Machine-learning estimates for real and hypothetical materials (not first-principles results):

Calculations on the (110) face of NiCaSi$_{2}$Po$_{6}$ (space group C2/c, no. 15) with ML-r²SCAN+U yield a mean in-plane tensile surface stress of 0.38 N/m.